Estimated by a model fitted to DFT

4H-SiC (P63mc), 1NN complex of a single H interstitial with Sn substituting for C
functional: ML-predicted HSE06
remark: shallow levels aren't counted
+2/+1 ionization level above the VBM: 0.05 eV

monoclinic HfO2, extra N atom between lattice sites and substitutional N on the O site on neighbouring sites
functional: ML-HSE06
remark: shallow levels aren't counted
thermodynamic 0/-2 level above the valence band: 3.35 eV